Estimates, from a fitted model

Columns: ML-estimated thermal conductivity [W m⁻¹ K⁻¹]; ML-estimated average atomic volume [Å³/atom]
NbAs0.03P0.97S: 6.4, 16.2
Bi2Zr3Mg5SrSb3: 1.85, 25
CuNbZrO: 15.5, 14.0
BiGa6LaTe12: 0.71, 32
ZnTm2Te4: 1.18, 31
Ca0.9Sr0.1F2: 5.2, 13.8
Hg2BaSb2: 1.03, 31
Cd0.22Zn0.78Te: 3.42, 29
diphosphorus trisulfide: 2.91, 23
Zn2.91Be0.09Sb2: 1.84, 24
LaNaSeO (P4/nmm): 2.93, 21
cubic Ti0.9Cs0.1S1.92 (Pa-3): 1.60, 21
MnAsN3: 9.6, 12.4
orthorhombic Si2TeH6 (Pbcn): 4.23, 16.4
YSSb: 14.4, 24
Cu2.2Al0.9Se0.8: 18.1, 15.1